Estimates, from a fitted model

For each compound: ML-estimated work function [eV]; ML-estimated total thermal conductivity [W/(m K)]; ML-estimated formation enthalpy [eV atom⁻¹]; ML-estimated Debye temperature [K]; ML-estimated bulk modulus [GPa]
Sc2AlN3 | 3.72 8.6 -1.9 800 196
K2NiSe2 | 2.96 1.55 -0.9 190 24.7
KHgC3S3O3 | 4.95 1.24 -0.74 170 13.0
Fe1.01Se0.99S0.01 | 5.06 4.62 -0.36 200 31.1
K5AlGe2 | 2.14 0.86 -0.23 190 16.3
CrSe2 (chromium diselenide) | 5.17 7.7 -0.63 250 42.8
Ag0.75Cu0.25 | 4.36 343 0.03 250 112
Sn0.9In0.1 | 4.22 25.6 -0.05 160 47.8